ML-r²SCAN+rVV10 with HSE06 band edges gives a Cu2CdSnS4(001)/CuScS2(11-20) heterostructure a valence offset (film less substrate) of -0.30 eV.
ML-r²SCAN+rVV10 with HSE06 band edges gives a P2O5(100)/RuP2(010) heterostructure a valence offset (film less substrate) of -5.13 eV.
ML-r²SCAN+rVV10 with HSE06 band edges gives a K3Sb(0001)/CuInS2(101) heterostructure a valence offset (film less substrate) of 0.84 eV.
ML-r²SCAN+rVV10 with HSE06 band edges predicts that an AlGaAs2(001) [zincblende (100)]/KHgF3(110) heterostructure has a valence offset (film less substrate) of 1.70 eV.
ML-r²SCAN+rVV10 with HSE06 band edges gives P2/c GdTaO4(001) on P3121 Te(10-10) (remark: 4f levels left out) a valence offset (film less substrate) of -3.52 eV.
ML-r²SCAN+rVV10 with HSE06 band edges predicts that a MgS(100)/SnO2(110) heterostructure has a valence offset (film less substrate) of 2.07 eV.
ML-r²SCAN+rVV10 with HSE06 band edges gives a ScTaO4(110)/BaF2(110) heterostructure a valence offset (film less substrate) of 2.31 eV.
ML-r²SCAN+rVV10 with HSE06 band edges predicts that a NaF(100)/MgSc2S4(110) heterostructure has a valence offset (film less substrate) of -3.25 eV.
ML-r²SCAN+rVV10 with HSE06 band edges predicts that a SnS2(0001)/KrF2(101) heterostructure has a valence offset (film less substrate) of 2.52 eV.
ML-r²SCAN+rVV10 with HSE06 band edges gives C2/m Ga2O3(100) on P4/nmm SmSF(001) (remark: 4f levels left out) a valence offset (film less substrate) of -0.88 eV.
ML-r²SCAN+rVV10 with HSE06 band edges gives a Na2Se(111)/YCuS2(001) heterostructure, lattice match 2 a valence offset (film less substrate) of 0.62 eV.
ML-r²SCAN+rVV10 with HSE06 band edges gives a tetragonal PbTiO3(100)/Cu3TaSe4(110) heterostructure a valence offset (film less substrate) of -1.09 eV.
ML-r²SCAN+rVV10 with HSE06 band edges gives Pm-3m ScF3(110) on I-42d CuGaS2(110) a valence offset (film less substrate) of -5.42 eV.
ML-r²SCAN+rVV10 with HSE06 band edges gives an AgAlS2(101)/TeO2(110) heterostructure a valence offset (film less substrate) of 0.94 eV.
ML-r²SCAN+rVV10 with HSE06 band edges gives an AlN(0001)B/Cu2ZnSnS4(001) heterostructure a valence offset (film less substrate) of -1.44 eV.
ML-r²SCAN+rVV10 with HSE06 band edges predicts that P42/mnm SnO2(110) on P63mc InN(11-20) has a valence offset (film less substrate) of -1.80 eV.